Formula  Symmetry  System  Functional  Remark  Result
AlAs0.6875P0.3125/In0.625Ga0.375P heterojunction, (110) orientation, at the in-plane lattice constant of Ge  -  -  ML-HSE06 with spin–orbit coupling  this method failed a lab check  CBM of In0.625Ga0.375P relative to AlAs0.6875P0.3125 0.0 eV
CuZnO2  Pnnm  -  ML-r2SCAN+U  -  shear modulus G 46 GPa
Pt3Sn(111) on YAlO3(001) (orthorhombic perovskite structure)  -  -  ML-r2SCAN+rVV10  this method failed a lab check  ideal work of separation (W_sep) 1.3 J/m2
PtRu2O6  P-3m1  (10-12) surface  ML-r²SCAN  -  specific surface energy 1.4 J/m2